In place of calculations or measurements, all entries below give a machine-learned model's estimate of what the named method would yield. Some random noise has been added.

This section concerns an extra Cr atom between lattice sites at the SiGe(100) face beneath a layer of NiSi (remark: an idealized interface), whose interface segregation energy in estimated r²SCAN is -2.2 eV.
For La on Sn's site next to interstitial Co in alpha-SnO (P4/nmm), the binding energy for neutral pair from neutral constituents (positive = bound) expected from estimated HSE06 is 0.6 eV.
With exchange and correlation described by estimated HSE06, the Eb (energy cost of separating the pair) for neutral pair from neutral constituents for interstitial Mo next to interstitial W in wurtzite AlN (P63mc) is about 2.3 eV.
With the estimated r²SCAN functional, the impurity-modified work of separation for an overlayer of W(110) on B-terminated CuAl2-structured Mo2B(001) with B at an areal density of 6.5 nm^-2 at the buried interface (remark: not checked against measurements) works out to about 4.8 J m-2.
The estimated HSE06 value of the binding energy (positive if they attract) (between neutral defects) for a nearest-neighbor As_Si–Crᵢ pair in diamond cubic Si is 0.51 eV.
System: the As-on-Si substitution at the La5Si3/SiGe(100) interface (remark: an idealized interface); functional: estimated r²SCAN; best-site segregation energy: -1.9 eV.
As for the Al_Ge-Mn_i complex in Ge, the pair binding energy (energy released on pairing) for neutral defects with estimated HSE06 comes out at 1.69 eV.
Density functional theory with estimated r²SCAN puts the work of separation after relaxation for the Sb(0001)/TaN-terminated ε-Fe2N-structured Ta2N(-12-11) interface with an amount of H equivalent to 1.86 ML (remark: not checked against measurements) at 0.2 J m-2.
Next is a complex of interstitial Ti and Zn at a substitutional site in Ge (germanium), where estimated HSE06 puts the binding energy (positive if they attract) (between neutral defects) at 1.52 eV.
Estimated HSE06 puts the pairing energy (positive means attraction) for neutral defects for interstitial Cl next to interstitial Pt in diamond cubic Si (Fd-3m) at 0.4 eV.
Using estimated r²SCAN, we find that the relaxed work of separation (impurity left on the energetically preferred surface) for the Ni(111)/rutile-structured RuO2(110) boundary decorated with 8.9 B atoms per square nanometre (remark: not checked against measurements) is 3.0 J m-2.
For an interstitial Co atom added to a vacancy decorated with two Mg on adjacent substitutional sites in diamond-cubic Ge (Fd-3m), estimated HSE06 gives the capture energy (drop in energy on adding one neutral interstitial to the neutral cluster) as about 1.4 eV.
Result for Be occupying one Si site at the FeB4/Si(110) interface (remark: an idealized interface), estimated r²SCAN level, dopant segregation energy (positive if the dopant prefers the semiconductor interior to every interface site): -1.8 eV.
In the case of the complex formed when an extra H atom between lattice sites joins a complex of one vacancy and three Zn on adjoining lattice sites in diamond cubic Si, the interstitial detachment energy (cost of moving the added interstitial far from the cluster, all species neutral) from estimated HSE06 is 2.8 eV.
The estimated HSE06 functional places the binding energy (neutral pair from neutral constituents, > 0 is attractive) for the fluorine-lithium pair (F_Si–Liᵢ) in Si-I at 1.8 eV.
